Surrogate-model predictions

Crystal	Functional	Remark	Ideal work of separation [J m-2]
LaNi2 (100)/SrHg (110) interface	estimated r²SCAN+rVV10	-	1.69
ThSe (100)/In (101) interface	estimated r²SCAN+rVV10	-	1.29
P6/mmm TiB2(10-12) on Fd-3m Ti2C(100)	estimated r²SCAN+rVV10	-	4.2
ScAl3C3 (10-10)/CdO (100) interface	estimated r²SCAN+rVV10	-	1.64
Ni(001) on Sn-ended CaSnO3(010) (orthorhombic perovskite structure)	estimated r²SCAN+rVV10	this method failed a lab check: a work of adhesion's change between two substrates	2.36
PaN (111)/BaSnO3 (100) interface	estimated r²SCAN+rVV10	this method failed a lab check: work of separation	5.14
Mg (0001)/BaPd (010) interface	estimated r²SCAN+rVV10	-	0.82
Ba2ZnSb2 (010)/BaGeF6 (10-10) interface	estimated r²SCAN+rVV10	-	0.43
rhenium diboride-structured ReB2 (11−20)–Re (0001) interface	estimated r²SCAN+rVV10	this method has passed no lab check, and failed one on pairs that react	5.48
NbGa3 (101)/TbHg (100) interface	estimated r²SCAN+rVV10	-	3.15
Bi2Ru2O7 (100)/TaO2 (110) interface	estimated r²SCAN+rVV10	-	2.03
hexagonal GaN (10-10)/HfO2 (001) [Pbca] interface	estimated r²SCAN+rVV10	-	1.72
Fm-3m Pt(110) on R-3 MgTiO3(01-12)	estimated r²SCAN+rVV10	this method failed a lab check: work of separation	1.66
I222 Ag2BaSnSe4(001) on Pnma SrCO3(101)	estimated r²SCAN+rVV10	-	0.44
W2C (111)/InTaO4 (11-1) interface	estimated r²SCAN+rVV10	this method failed a lab check: work of separation	2.39
Ti (10-11)/B6P (0001) interface	estimated r²SCAN+rVV10	this method failed a lab check: work of separation	5.34